Task: estimate the ML-r²SCAN+rVV10 result for In10SbSe16 in No. 5.
Answer: effective mass of holes in the c direction 5.7 m₀

Task: estimate the ML-r²SCAN result for CeZnTeO6 in P-31c.
Answer: effective mass of holes in the c direction 3.9 m₀

Task: estimate the ML-r²SCAN+rVV10 result for C16H16Si2 in P21/c.
Answer: effective mass of holes in the c direction 4.4 m₀

Q: What does ML-r²SCAN+rVV10 give for C15H8Br3PO2 in Cc?
A: The effective mass of holes in the c direction is 5.8 m₀.

Task: estimate the ML-r²SCAN+rVV10 result for Zn2HfCl8 in C2/m.
Answer: effective mass of holes in the c direction 2.03 m₀

Task: estimate the ML-r²SCAN result for Ba(BF4)2 in No. 12.
Answer: effective mass of holes in the c direction 7.8 m₀

Task: estimate the ML-r²SCAN+U result for GaPbAsO6 in No. 1.
Answer: effective mass of holes in the c direction 3.8 m₀

Task: estimate the ML-r²SCAN result for BaZnSnF6 in P3.
Answer: effective mass of holes in the c direction 4.0 m₀

Task: estimate the ML-r²SCAN result for NaPtTlO4 in No. 74.
Answer: effective mass of holes in the c direction 2.52 m₀

Task: estimate the ML-r²SCAN result for Mg3PbZr2O9 in P-3m1.
Answer: effective mass of holes in the c direction 3.5 m₀

Q: What does ML-r²SCAN+U give for LiFeNO4 in Pnma?
A: The effective mass of holes in the c direction is 21.7 m₀.

Q: What does ML-r²SCAN+U give for Cu2NiSO6 in No. 24?
A: The effective mass of holes in the c direction is 8.2 m₀.